Estimates, from a fitted model

For each compound: ML-estimated forbidden gap [electron-volts]; ML-estimated high-frequency dielectric constant; ML-estimated atomic volume [Å³]
Sb2Te2.5S0.5 | 0.39 41.8 31
CrSbSe2.88S0.12 | 0.71 13.5 23
CoZnSn2N4 | 1.4 7.5 12.8
KTe12Cd4Ga5 | 1.6 7.8 32
Ca2CdN2 | 1.5 6.1 17.1
Gd2(CrO4)3 | 2.6 4.07 15.0
CdNaSb | 0.50 12.8 27
PbI2O6 | 3.8 4.41 16.3
NaInS0.75O0.25Se | 2.5 4.96 24
Nd4Ba3O9 | 4.6 4.09 18.0
Br6Pb4S | 2.8 6.3 30
Cd2Al2Ho2Rb2Te9 | 1.8 6.4 34
FeTlP2O7 | 2.4 3.43 13.6
Ba0.95Sr0.05Mg2Sb2 | 1.2 8.9 32
Mg0.97Ga1.98O3.94S0.06 | 5.4 3.29 10.3
CoClS | 1.7 6.1 18.0